ML-r2SCAN+rVV10 with HSE06 band edges gives P63/mmc Cr2AlC(10-10) on P4/nmm WO3(001) (remark: this method failed a lab check) an n-type SBH of -0.72 eV.
ML-r2SCAN+rVV10 with HSE06 band edges gives ThP (100) (Fm-3m) on a RhGaO3 (110) (Pnma) substrate (remark: this method failed a lab check) an n-type SBH of 1.09 eV.
ML-r2SCAN+rVV10 with HSE06 band edges predicts that Al (100) (Fm-3m) on a RuGa2 (111) (Fddd) substrate (remark: this method failed a lab check) has an n-type SBH of 0.75 eV.
ML-r2SCAN+rVV10 with HSE06 band edges predicts that HfGe2 (010) (Cmcm) on a GaP (110) (F-43m) substrate (remark: this method failed a lab check) has an n-type SBH of 1.35 eV.
ML-r2SCAN+rVV10 with HSE06 band edges gives Ni3Si (100) (Pm-3m) on a BiOF (001) (P4/nmm) substrate (remark: this method failed a lab check) an n-type SBH of 0.87 eV.
ML-r2SCAN+rVV10 with HSE06 band edges gives AuSn (10-10) (P63/mmc) on an AlF3 (01-12) (R-3c) substrate (remark: this method failed a lab check) an n-type SBH of 1.70 eV.
ML-r2SCAN+rVV10 with HSE06 band edges predicts that HfIr3 (110) (Pm-3m) on a ZnCN2 (110) (I-42d) substrate (remark: this method failed a lab check) has an n-type SBH of 2.61 eV.
ML-r2SCAN+rVV10 with HSE06 band edges predicts that Cmcm BaPd(010) on P-3m1 BaMg2As2(0001) (remark: this method failed a lab check) has an n-type SBH of 0.36 eV.
ML-r2SCAN+rVV10 with HSE06 band edges gives P63/mmc Zr(0001) on R-3m Bi2Te3(0001) (remark: this method failed a lab check) an n-type SBH of -0.60 eV.
ML-r2SCAN+rVV10 with HSE06 band edges predicts that Sb2Te (0001) (P-3m1) on a PbTiO3 (100) (P4mm) substrate (remark: this method failed a lab check) has an n-type SBH of 1.45 eV.
ML-r2SCAN+rVV10 with HSE06 band edges predicts that Mo3Si (110) (Pm-3n) on an YScO3 (001) (Pnma) substrate (remark: this method failed a lab check) has an n-type SBH of 2.67 eV.
ML-r2SCAN+rVV10 with HSE06 band edges predicts that PtIn2 (111) (Fm-3m) on a GaSb (110) (F-43m) substrate, fit 3 (remark: this method failed a lab check) has an n-type SBH of 0.64 eV.
ML-r2SCAN+rVV10 with HSE06 band edges predicts that V2GaC (0001) (P63/mmc) on a Si3N4 (0001) (P63/m) substrate, fit 2 (remark: this method failed a lab check) has an n-type SBH of 3.68 eV.
ML-r2SCAN+rVV10 with HSE06 band edges predicts that Pnma Nb2C(011) on P21/c HfO2(10-1) (remark: this method failed a lab check) has an n-type SBH of 1.47 eV.
ML-r2SCAN+rVV10 with HSE06 band edges gives Mo2GaC (0001) (P63/mmc) on a BaZrN2 (001) (P4/nmm) substrate (remark: this method failed a lab check) an n-type SBH of 0.45 eV.
ML-r2SCAN+rVV10 with HSE06 band edges gives YGe (001) (Cmcm) on a CdSnP2 (110) (I-42d) substrate, fit 2 (remark: this method failed a lab check) an n-type SBH of 0.28 eV.
ML-r2SCAN+rVV10 with HSE06 band edges predicts that Ni3P (101) (I-4) on a CsCl (110) (Pm-3m) substrate (remark: this method failed a lab check) has an n-type SBH of 2.67 eV.
ML-r2SCAN+rVV10 with HSE06 band edges gives P42/mnm MoO2(101) on C2/c Bi2Se3O10(100), fit 2 (remark: this method failed a lab check) an n-type SBH of 1.43 eV.
ML-r2SCAN+rVV10 with HSE06 band edges predicts that ZrTe (10-10) (P-6m2) on a Ca3PN (110) (Pm-3m) substrate (remark: this method failed a lab check) has an n-type SBH of 1.69 eV.
ML-r2SCAN+rVV10 with HSE06 band edges predicts that I41/amd Mo2N(101) on P42/mmc PtS(101) (remark: this method failed a lab check) has an n-type SBH of 0.83 eV.
ML-r2SCAN+rVV10 with HSE06 band edges gives RuAl (110) (Pm-3m) on a Ca2Ge (011) (Pnma) substrate (remark: this method failed a lab check) an n-type SBH of 0.49 eV.
ML-r2SCAN+rVV10 with HSE06 band edges gives LaCd (110) (Pm-3m) on a B (10-11) (R-3m) substrate (remark: this method failed a lab check) an n-type SBH of 1.37 eV.
ML-r2SCAN+rVV10 with HSE06 band edges gives TbZn (110) (Pm-3m) on a BiVO4 (001) (Pbcn) substrate (remark: this method failed a lab check; 4f levels left out) an n-type SBH of 0.33 eV.
ML-r2SCAN+rVV10 with HSE06 band edges gives Zr (0001) (P63/mmc) on a GeAsSe (001) (Pnna) substrate (remark: this method failed a lab check) an n-type SBH of 1.31 eV.
ML-r2SCAN+rVV10 with HSE06 band edges predicts that YGe (001) (Cmcm) on an ErAuSn (110) (F-43m) substrate (remark: this method failed a lab check; 4f levels left out) has an n-type SBH of 0.17 eV.
ML-r2SCAN+rVV10 with HSE06 band edges gives NiAl (110) (Pm-3m) on a ZrSe3 (001) (P21/m) substrate (remark: this method failed a lab check) an n-type SBH of 0.13 eV.
ML-r2SCAN+rVV10 with HSE06 band edges gives NbSb2 (001) (C2/m) on a PbTiO3 (100) (P4mm) substrate (remark: this method failed a lab check) an n-type SBH of 0.33 eV.
ML-r2SCAN+rVV10 with HSE06 band edges gives NiSb (10-10) (P63/mmc) on a ZrS2 (0001) (P-3m1) substrate (remark: this method failed a lab check) an n-type SBH of 0.29 eV.
ML-r2SCAN+rVV10 with HSE06 band edges gives NbN (10-11) (P-6m2) on a CrN (100) (Fm-3m) substrate (remark: this method failed a lab check) an n-type SBH of 0.33 eV.
ML-r2SCAN+rVV10 with HSE06 band edges gives NiSb2 (010) (Pnnm) on a ScBO3 (10-14) (R-3c) substrate (remark: this method failed a lab check) an n-type SBH of 2.53 eV.
ML-r2SCAN+rVV10 with HSE06 band edges predicts that Fm-3m TiN(100) on Ama2 Sr2GeSe4(100) (remark: this method failed a lab check) has an n-type SBH of 0.43 eV.
ML-r2SCAN+rVV10 with HSE06 band edges gives ThTe (110) (Pm-3m) on a SiO2 (101) (P41212) substrate (remark: this method failed a lab check) an n-type SBH of 2.24 eV.